Surrogate-model predictions

Crystal  System  Theory  Remark  Ε(+3/+1) − E_V [eV]
cubic Y2O3  interstitial Be next to interstitial Na  estimated HSE06  shallow levels aren't counted  4.03